These calculated values have been blurred a little, so none is exact

According to approximate HSE06, the oxygen vacancy beside substitutional nitrogen on the oxygen sublattice in hexagonal La2O3 (remark: the host may rearrange around N_O–v_O(+8); N_O–v_O(+8) may not be converged; the host may rearrange around N_O(+7); N_O(+7) may not be converged; a level of N_O–v_O may be missing) has an equilibrium binding energy at the host's own trapped hole's level of -1.28 eV.

According to approximate HSE06, the Bi-on-Si substitution immediately neighbouring the Ni interstitial in silicon has a neutral binding energy of -0.49 eV.

According to approximate HSE06, As on Si's site next to a vacancy of C in 4H-SiC has an association energy for As_Si(+1) + v_C(+1) → As_Si–v_C(+2) of 0.57 eV.

According to approximate HSE06, aluminum at a hafnium site next to a fluorine interstitial in monoclinic HfO2 (remark: Al_Hf–F_i(0) can rearrange into a lower defect; Al_Hf–F_i can rearrange into a lower defect) has a location of ε(0/-2) above the valence band edge of 2.12 eV.

According to approximate HSE06, a vacancy on the N sublattice adjacent to Sc at a site normally held by Ga in wurtzite GaN has a +1/0 level, VBM-referenced of 3.14 eV.

According to approximate HSE06, N at a site normally held by O adjacent to Ca on the Ga sublattice in β-Ga2O3 has an energy gain upon Ca_Ga(-1) + N_O(-1) → Ca_Ga–N_O(-2) of -0.65 eV.

According to approximate HSE06, the Si-on-Sc substitution in the first coordination shell of substitutional N on the O site in bixbyite Sc2O3 has a binding energy (positive if they attract) (Fermi level at the conduction band's bottom) of 0.22 eV.

At the approximate HSE06 level, diffusing He interstitials [0] in zinc-blende ZnTe shows a long-range migration barrier (in all three dimensions) of 0.74 eV.

According to approximate HSE06, the Al_Zr-Y_Zr pair in HfZrO4 in Pc (an ordered alloy) has a (0/-2) level measured from the valence band maximum of 1.33 eV.

At the approximate HSE06 level, S at a site normally held by N in the first coordination shell of substitutional Ge on the Al site in wurtzite AlN in P63mc shows an energy of the 0/-1 transition above the valence band top of 5.04 eV.

According to approximate HSE06, F occupying one S site paired with substitutional Re on the Mo site at nearest-neighbour distance in molybdenite (MoS2) in P63/mmc (remark: the donor level of Re_Mo is probably too deep) has a fixed-charge binding energy (q = 0) of 1.03 eV.

At the approximate HSE06 level, Cl on O's site next to Ta on Zr's site in monoclinic ZrO2 in P21/c shows a +4/+2 ionization level above the VBM of 0.29 eV.

According to approximate r2SCAN, He atom at an interstitial site in the 0 charge state in SnO2 (rutile) has a long-range migration barrier (along [0 0 1]) of 0.47 eV.

At the approximate HSE06 level, substitutional Sn on the Si sublattice beside As on the Si site in α-quartz SiO2 shows a binding energy (positive if they attract) (Fermi level at the valence band's top) of 0.51 eV.

At the approximate HSE06 level, interstitial Na atoms in charge state +1 in BeO (wurtzite) shows a migration enthalpy (within the (0 0 1) plane) of 0.9 eV.

According to approximate HSE06, a complex of a vacancy on the In sublattice and Mg substituting for In at nearest-neighbour separation in zinc-blende InP in F-43m (remark: Mg_In–v_In(0) can rearrange into a lower defect; the host may rearrange around Mg_In–v_In(0); Mg_In–v_In can rearrange into a lower defect; v_In can rearrange into a lower defect) has a binding energy for E_F pinned at mid-gap of 1.14 eV.

At the approximate r2SCAN level, the interstitial Ge atom, q = +4 in ZnO in P63mc (wurtzite) (remark: In r2SCAN a form with the displaced host atom further from the guest, or the host further rearranged, lies up to 0.5 eV below the lowest compact form) shows a migration enthalpy (within the (0 0 1) plane) of 1.33 eV.

At the approximate r2SCAN level, As interstitial with charge -1 in MgO in Fm-3m (rock-salt) shows a long-range migration barrier (in all three dimensions) of 0.89 eV.

According to approximate HSE06, the first-neighbour pair formed by Cu at an interstitial site and one N atom in place of a host O atom in sapphire (Al2O3) has a transition level above valence band (+3/+2) of 0.85 eV.

According to approximate r2SCAN, Sn migration by the interstitial mechanism in InGaZnO4 in P2/m (ordered crystalline, charge +4) (remark: In r2SCAN a form with the displaced host atom further from the guest, or the host further rearranged, lies up to 0.9 eV below the lowest compact form) has a rate-limiting migration barrier (along [0 1 0]) of 1.34 eV.

At the approximate r2SCAN level, interstitial gallium diffusion in HfSiO4 in I41/amd (zircon-type, charge +3) shows a diffusion barrier (along [0 0 1]) of 0.14 eV.

According to approximate HSE06, Ga on As's site next to In on Ga's site in ZB GaAs has a E_B (neutral) of -0.12 eV.

According to approximate HSE06, Si in place of one Ge atom beside In on the Ge site in germanium has a neutral binding energy of 0.13 eV.

At the approximate HSE06 level, H atom at an interstitial site in charge state +1 in ZnS (zinc-blende) shows a migration barrier (in all three dimensions) of 0.58 eV.

At the approximate HSE06 level, Cl at a Se site paired with a H interstitial in 2H-WSe2 in P63/mmc shows a binding energy of the +2 complex of -0.38 eV.

At the approximate r2SCAN level, Pd_Co + V_Co complex in Co in P63/mmc (hcp) shows a migration barrier (in all three dimensions) of 1.24 eV.

At the approximate HSE06 level, a nearest-neighbor pair of a V_Sr vacancy and a V_O vacancy in tetragonal SrTiO3 (remark: sensitive to the host's soft mode; the perfect host can distort, which the reference lacks; the host may rearrange around v_O–v_Sr(+2); the host may rearrange around v_Sr(0)) shows a charge-conserving binding energy for v_O(+2) + v_Sr(0) → v_O–v_Sr(+2) of 0.72 eV.

According to approximate HSE06, a nearest-neighbor pair of substitutional B on the Si sublattice and an Al atom occupying a Si site in beta-Si3N4 in P63/m has a binding energy for Al_Si(-1) + B_Si(0) → Al_Si–B_Si(-1) of 0.09 eV.

According to approximate HSE06, a nearest-neighbor pair of a missing N atom and a vacancy on the B site in h-BN in P63/mmc (remark: the host may rearrange around v_B–v_N(+1)) has a ε(+1/0) measured down from the conduction band edge of 5.09 eV.

At the approximate HSE06 level, the S_P-V_P complex in zinc-blende GaP (remark: the host may rearrange around S_P–v_P(0); S_P–v_P can rearrange into a lower defect; v_P can rearrange into a lower defect) shows a complex binding energy, S_P(+1) + v_P(-1) → S_P–v_P(0) of 0.65 eV.

At the approximate HSE06 level, F on the O site paired with a O vacancy with charge +1 in GeO2 (α-quartz) shows a migration barrier (in all three dimensions) of 3.59 eV.